Rough figures, taken from calculations and perturbed at random.

[approximate HSE06] The metastable transition level below conduction band (-2/-3) for the carbon–fluorine complex (C_O–F_O) in sapphire (alumina) is about 0.95 eV.
This section concerns the calcium–indium complex (Ca_Hf–In_Hf) in monoclinic hafnium oxide, whose metastable transition level below conduction band (-2/-3) in approximate HSE06 is 4.3 eV.
Property: metastable transition level below conduction band (+2/+1); system: the carbon–chlorine complex (C_O–Cl_O) in beta-gallium oxide (C2/m); approximate HSE06 value: 1.9 eV.
Question: For Ge on Al's site next to Zr on Al's site in alpha-Al2O3 (R-3c), what is the metastable transition level below conduction band (+1/0) in approximate HSE06? Answer: about 4.31 eV.
